Rough figures, taken from calculations and perturbed at random.

According to approximate r2SCAN meta-GGA, the segregation energy (from the interior of Si) for substitutional S on Ge or Si sites at the Ge/Si(110) interface (0.8×10¹⁴ per cm²) equals -0.2 eV.
This section concerns a H–Y defect pair (H_{i}–Y_{La}) in hexagonal lanthanum sesquioxide (P-3m1, #164), whose transition level above valence band (+1/-1) in approximate PBE0 is about 3.9 eV.
For Cl as an interstitial at the interface of Si on Si0.75Ge0.25(001) (1.66×10¹⁴ per cm²) (remark: the alloy is an ordered stand-in), we find the approximate r2SCAN meta-GGA segregation energy (from the interior of Si0.75Ge0.25) to be about 0.00 eV.
With exchange and correlation described by approximate r2SCAN+rVV10 with HSE06 band edges, the electron barrier from the lower sheet into the upper for the BiOCl/GeH vdW heterojunction is -1.2 eV.
Within approximate HSE06 hybrid DFT, the metastable transition level below conduction band (-2/-3) for a La–Ge defect pair (La_{Zr}–Ge_{Zr}) in monoclinic zirconium(IV) oxide comes to 1.16 eV.
Approximate HSE06 hybrid DFT binding energy (positive if they attract) (between neutral defects) for Sc on Hf's site next to interstitial Li in monoclinic HfO2 (P21/c): 5.7 eV.
The segregation energy per defect that approximate r2SCAN meta-GGA assigns to a Σ5(310) boundary in tungsten modeled in a 3-fold cell with Si occupying interstice 2 and C occupying interstice 3 is about -1.5 eV.
